| formula | space group | theory | smallest principal plasma frequency [eV] |
|---|---|---|---|
| CuAu4Al3 | I4/mmm | ML-DFT-r2SCAN | 6.99 |
| FAuBi2 | Cmcm | ML-r2SCAN+rVV10 | 2.35 |